Estimates, from a fitted model

Columns: ML-estimated band gap [electron-volts]; ML-estimated mean atomic volume [Å³]; ML-estimated fusion temperature [K]; ML-estimated bulk modulus [GPa]
V₂SnCuO₈ | 1.69 11.81 1331 108
Rb₃CoBr₄NO₃ | 2.95 27.1 657 15.6
CsScSe₂ | 2.38 29.1 1575 41.7
Ag₅Cs₀.₀₅Rb₀.₉₅S₃ | 1.22 22.5 1043 40.7
Ni₀.₉₉₅Bi₀.₀₀₅O | 3.78 9.09 2194 189
MnAlAuO₃F₂ | 1.92 11.50 1313 100
WS₁.₈₂Se₀.₁₈ | 1.99 17.98 1628 60
SbSeF₀.₀₃I₀.₉₇ | 1.64 31.3 699 20.8
PbS₃ | 1.58 23.8 920 28.1
RbEr₂PS₇ | 2.90 24.1 1266 35.4
Na₀.₆Li₀.₄SnP | 0.97 23.8 916 33.4
NaP₂Br₂O₁₀ | 4.53 14.49 610 26.2
BaS₄Y₂ | 2.95 25.4 1970 65
Mg₂H₃Br | 3.84 13.89 966 35.7
K₀.₀₃Na₂.₉₇Sb | 1.12 29.5 1093 21.4
La₀.₄Nd₀.₆PrO₃ | 4.62 15.94 2334 133
Nb₁₂MoS₃₃ | 1.06 21.4 1303 41.1
Ba2BiAsSe5 | 1.20 30.2 1183 37.2
CsSn0.1Ge0.9Br3 | 2.36 36.2 691 14.1
Zn0.99Cd0.01Te | 2.26 28.2 1499 49.9
Ge0.16Sn0.84S (Pnma) | 1.25 24.1 963 34.9
Yb₂Cd₀.₉₉Zn₀.₀₁S₄ | 2.43 24.3 1704 72
Gd₂Ti₅Ni₃O₁₆ | 2.42 10.80 1875 181
VCd₀.₉₅Co₀.₀₅CuO₄ | 2.06 12.61 1366 107
Zn₀.₉₇Hg₀.₀₃Se | 2.38 22.8 1675 63
Mg₂S₄Ge | 3.15 20.5 1392 56
Al2SnSe6Ge | 1.81 25.9 1026 30.9
Cs₂Fe₃TeCl₁₂ | 2.67 28.2 711 15.9
Ag2Sb4O11 | 2.40 13.01 1425 136
KPrMnTe₂Se | 1.38 32.1 1329 26.8
Ag₀.₇Li₀.₃IO₄ | 2.30 13.95 691 52
Cs₂SnBaSe₄ | 2.58 37.0 1204 17.9